Machine-learning estimates (not calculations)

## Cu3Au(100)/AlGaN2(010) [wurtzite (10-10)]
ML-r²SCAN+rVV10 with HSE06 band edges results
remark: this method failed a lab check
electron barrier: 2.2 eV